Predictions of a model fitted to DFT for known or invented materials.

According to ML-DFT-r2SCAN, a (001)-oriented surface of tetragonal Tc₅Ge₃ (I4/mcm, tetragonal) has a surface energy of 1.66 J/m2. According to ML-r2SCAN+rVV10, tetragonal Mg₂Cd₃TeS₄ (I4̄m2, tetragonal) has a mean electron mass of 0.209 m_e. According to ML-r2SCAN+rVV10, monoclinic KNaInBr₃ (P2₁/m, monoclinic) has a hole mass of 3.7 m_e. According to ML-r2SCAN+rVV10 with HSE06 band edges, a substitutional I impurity at the Se site in monoclinic LaSc₃Se₆ (P2₁/m, monoclinic) (growth conditions most conducive to defect formation) (remark: further charges may be stable) has a formation energy with Fermi level in mid gap of 0.12 eV. At the ML-DFT-r2SCAN level, Ca5PaN5 (C2/m) shows a hole mass of 1.31 m_e. According to ML-r2SCAN+rVV10, cubic In₃BrF₂ (Pn3̄m, cubic) has a bulk modulus of 25.9 GPa. At the ML-r2SCAN and r2SCAN+rVV10 level, hexagonal CsNaSe₂ (P6₃/mmc, hexagonal) shows a static permittivity of 6.8. At the ML-r2SCAN with HSE06's shift level, melt-quenched amorphous Ca₀.₆₅Sr₀.₂₆Al₀.₀₉O₁.₀₄ (remark: a learned potential made the glass; this method failed a lab check) shows a predicted Tauc gap of 4.23 eV. At the ML-DFT-r2SCAN level, a neutral vacant Co site in orthorhombic YCoIn₂ (Cmcm, orthorhombic) (Co-rich) shows a defect formation energy of 0.24 eV. At the ML-DFT-r2SCAN level, hexagonal NaPd₂ (P6₃/mmc, hexagonal) shows a plasma frequency of 4.45 eV. At the ML-DFT-r2SCAN level, melt-quenched amorphous Se₀.₈₆Sc₀.₁In₀.₀₄ (remark: a learned potential made the glass) shows a static dielectric constant of 11.2. At the ML-r2SCAN with HSE06 band edges level, Hg on Ge's site in Sr3GeO5 (P4/ncc) (remark: further charges may be stable) shows a transition level above valence band (0/-1) of 1.41 eV. At the ML-DFT-r2SCAN level, tetragonal MgPt₂Ag (P4/mmm, tetragonal) shows a predicted band gap of 0.00 eV. At the ML-DFT-r2SCAN level, Hf and Ge on each other's sites in orthorhombic Y₄HfMg₃Si₂Ge (Pnma, orthorhombic) (charge: 0) shows an energy to exchange two nearby atoms of 2.22 eV. At the ML-DFT-r2SCAN level, melt-quenched amorphous Ni₀.₇₄P₀.₂₂Te₀.₀₄ (remark: a learned potential made the glass) shows a formation energy of -0.29 eV/atom. At the ML-r2SCAN with HSE06 band edges level, La₂Sb in contact with Ge(110) (remark: this method failed a lab check) shows an electron barrier of 0.58 eV.